Machine-learning estimates, not calculations

With surrogate r²SCAN+rVV10, we obtain for P4/mmm TiAl(001) on Fm-3m Al(100) a work of separation per unit area of 4.78 J/m2. Calculations on a film of cubic Ca(110) on orthorhombic ZnAs(010) with surrogate r²SCAN+rVV10 (remark: this method failed a lab check: work of separation) yield a work of separation per unit area of 2.45 J/m2. With surrogate r²SCAN+rVV10, we obtain for a film of P-Ti3AlC(110) on NaCl-type TbAs(100) a work of separation per unit area of 2.62 J/m2. Calculations on a film of tetragonal WSi2(001) on face-centered cubic Rh(100) with surrogate r²SCAN+rVV10 yield a work of separation per unit area of 5.56 J/m2.